A fitted model's guesses for known or invented materials (not calculations):

* ZnO(0001)B with a monoclinic MoO2(10-1) overlayer, fit 2: ML-r2SCAN+rVV10 (remark: this method failed a lab check) work of separation 1.61 J/m^2
* Pd4Se(100) with a Si(111) overlayer: ML-r2SCAN+rVV10 (remark: this method failed a lab check) work of separation 3.86 J/m^2
* Si3Ge(112) [diamond structure (110)] with a TaIr3(110) overlayer: ML-r2SCAN+rVV10 (remark: this method failed a lab check) work of separation 4.79 J/m^2
* MgIn2S4(100) with a SnSe(100) [Pnma] overlayer: ML-r2SCAN+rVV10 (remark: this method failed a lab check) work of separation 0.36 J/m^2